## amorphous Si68N15O8H9 (at.%, 1.530 g/cm3)
ML-r2SCAN+rVV10 results
remark: a learned potential made the glass
energy of formation: -0.22 eV/atom